Crystal, Symmetry, Theory, Hole eff. mass [m₀]
Ta3PtI2Br2Cl3, P1, ML-r2SCAN+rVV10, 4.7